Estimated by a model fitted to DFT

Task: estimate the surrogate r2SCAN+rVV10 result for Fm-3m Au(100) on R-3 Ba2BiSbO6(11-20) (remark: this method failed a lab check: work of separation).
Answer: work per unit area to separate the interface into two free surfaces 0.8 J m-2

Q: What does surrogate r2SCAN+rVV10 give for LaAsTe(101) (Pnma) deposited on SiSe₂(010) (Ibam)?
A: The work per unit area to separate the interface into two free surfaces is 0.3 J m-2.

Task: estimate the surrogate r2SCAN+rVV10 result for Ti(0001) on SnO(001) (litharge structure) (remark: this method failed a lab check: a work of adhesion's change between two substrates).
Answer: reversible work per unit area to separate the interface into two free surfaces 1.5 J m-2

Q: What does surrogate r2SCAN+rVV10 give for Rb₂S(110) (Fm3̄m) deposited on Rh₂O₃(100) (Pbcn)?
A: The work per unit area to separate the interface into two free surfaces is 0.9 J m-2.

Task: estimate the surrogate r2SCAN+rVV10 result for Zr₂Si(001) (I4/mcm) deposited on CaBr₂(010) (Pnnm) (remark: this method failed a lab check: work of separation).
Answer: work per unit area to separate the interface into two free surfaces 0.8 J m-2

Task: estimate the surrogate r2SCAN+rVV10 result for GeO₂(100) (P4₂/mnm) deposited on NiO(100) (Fm3̄m).
Answer: work per unit area to separate the interface into two free surfaces 1.1 J m-2

Q: What does surrogate r2SCAN+rVV10 give for PaAs(100) (Fm3̄m) deposited on CaSnO₃(010) (Pnma) (remark: this method failed a lab check: work of separation)?
A: The work per unit area to separate the interface into two free surfaces is 3 J m-2.

Q: What does surrogate r2SCAN+rVV10 give for Ru(0001) (P6₃/mmc) deposited on SiTe₂(0001) (P3̄m1)?
A: The work per unit area to separate the interface into two free surfaces is 2.7 J m-2.